Surrogate-model predictions

ML-estimated HSE06 run on monoclinic HfO2 (P21/c), Be on Hf's site next to Sn on Hf's site finished: association energy (E_F = E_v + E_g/2, energy released on pairing) = 0.24 eV